Machine-learning estimates, not calculations

Within estimated HSE06, a C-for-O substitution next to a Mn interstitial defect in baddeleyite (ZrO2) (remark: shallow levels aren't counted) is found to have a (+5/+3) transition level above the valence band of 2.31 eV.
Be on Ga's site next to Ta on Ga's site in β-Ga2O3 (C2/m) was studied in ML-HSE06, where its E_bind (Fermi level at the host's own trapped hole's level, energy cost of separating the pair) equals -0.08 eV.
Within ML-HSE06, a Ga-for-P substitution next to a Na-for-In substitution in zinc blende InP (F-43m, No. 216) (remark: shallow levels aren't counted) is found to have a (0/-1) acceptor level below the conduction band of 0.59 eV.
Within estimated HSE06, a F-for-O substitution next to an O-on-N antisite in sinoite (Si2N2O) is found to have an E_bind (F_O⁺¹ + O_N⁺¹ → (F_O-O_N)⁺², energy cost of separating the pair) of -0.67 eV.
A Te-for-O substitution next to a vanadium interstitial defect in wurtzite BeO was studied in ML-HSE06 (remark: shallow levels aren't counted), where its (+5/+3) transition level above the valence band equals 0.28 eV.
A H interstitial defect next to a vanadium interstitial defect in diamond cubic Si (Fd-3m, No. 227) was studied in ML-predicted HSE06, where its E_bind (n-type limit, EF = Ec, energy cost of separating the pair) equals 1.69 eV.
An Ag-for-Hf substitution next to a Ta-for-Hf substitution in HfZrO4 (Pc, No. 7) (compositionally ordered alloy) was studied in ML-estimated HSE06, where its E_bind (Ag_Hf⁻³ + Ta_Hf⁻³ → (Ag_Hf-Ta_Hf)⁻⁶, energy cost of separating the pair) equals -0.87 eV.
Within surrogate HSE06, a B-for-Ga substitution next to a Ni interstitial defect in hexagonal GaN is found to have an E_bind (neutral pair from neutral constituents, energy cost of separating the pair) of 0.75 eV.
A Br-for-O substitution next to a Ca-for-Si substitution in alpha-quartz SiO2 (P3221, No. 154) was studied in ML-estimated HSE06 (remark: shallow levels aren't counted), where its (0/-1) acceptor level above the valence band equals 2.61 eV.
Within ML-predicted HSE06, Ge on Si's site next to interstitial F in 3C-SiC (F-43m) is found to have an E_bind (neutral pair from neutral constituents, energy cost of separating the pair) of -0.02 eV.
Zn on W's site next to a vacancy of S in 2H-WS2 (P63/mmc) was studied in estimated HSE06, where its E_bind (Zn_W⁻¹ + V_S⁰ → (Zn_W-V_S)⁻¹, energy cost of separating the pair) equals 1.05 eV.
Within estimated HSE06, a substitutional Al impurity next to a Mn interstitial defect in diamond-cubic Ge is found to have an E_bind (n-type limit, EF = Ec, energy cost of separating the pair) of 0.46 eV.